Learned estimates of DFT results for materials that may not exist.

We ran ML-r²SCAN on SrAl2As2O7 in I4/m and found that its estimated bandgap is 4.66 eV.

We ran ML-r²SCAN on ZrAg2Mg in I-4m2, No. 119 and found that its estimated bandgap is 0.00 eV.

When AuRuLa2Ca2 in C2/c, No. 15 is calculated with ML-r²SCAN, the estimated bandgap is 0.00 eV.

When Ca4AgZn3 in Pmm2 is calculated with ML-r²SCAN, the estimated bandgap is 0.00 eV.

We ran ML-r²SCAN on AlY2SiO5N in C2, No. 5 and found that its estimated bandgap is 4.36 eV.

When Sc3Ru3AlGe2 in P-62m is calculated with ML-r²SCAN, the estimated bandgap is 0.00 eV.

We ran ML-r²SCANh on LuS2 in C2/m, No. 12 and found that its estimated bandgap is 2.57 eV.

We ran ML-r²SCAN on Sr3PaTh2N6 in C2/m and found that its estimated bandgap is 0.00 eV.

We ran ML-r²SCAN on Au2PtF8 in P2_1/c, No. 14 and found that its estimated bandgap is 1.05 eV.

When Lu2ZrS5 in P-6m2 is calculated with ML-r²SCAN+rVV10, the estimated bandgap is 1.02 eV.

When Zn40Cu9SbRh2 in R-3m, No. 166 is calculated with ML-r²SCAN+rVV10, the estimated bandgap is 0.00 eV.

When HfIn5N4 in C2/m, No. 12 is calculated with ML-r²SCAN, the estimated bandgap is 0.00 eV.

When Sc5Fe20Ir2Ru3 in F-43m is calculated with ML-r²SCAN, the estimated bandgap is 0.00 eV.

We ran ML-r²SCAN on Zn3O2 in P-3, No. 147 and found that its estimated bandgap is 0.00 eV.

When Ti2CuGa3 in Fmmm is calculated with ML-optB86b-vdW, the estimated bandgap is 0.00 eV.

We ran ML-r²SCAN+rVV10 on In3AlEu in I4mm, No. 107 and found that its estimated bandgap is 0.00 eV.

We ran ML-r²SCAN on Sc3Te4 in I4/mmm, No. 139 and found that its estimated bandgap is 0.00 eV.

When SnCoAl in F-43m, No. 216 is calculated with ML-r²SCAN, the estimated bandgap is 0.00 eV.

We ran ML-r²SCAN on CsK2TcO4 in I-42m and found that its estimated bandgap is 1.33 eV.

We ran ML-r²SCAN+rVV10 on CsHgCd2InTe5 in P-1 and found that its estimated bandgap is 1.22 eV.

We ran ML-r²SCAN on Sr15Ti5Ru4 in Cm and found that its estimated bandgap is 0.00 eV.

When Hf3MnFe3Ni9N16 in I4/mcm is calculated with ML-r²SCAN, the estimated bandgap is 0.00 eV.

When Cd3Sc8Y4S6 in Cm, No. 8 is calculated with ML-r²SCAN, the estimated bandgap is 0.00 eV.

When Rb3PbSe3 in C2/m is calculated with ML-r²SCAN+rVV10, the estimated bandgap is 1.15 eV.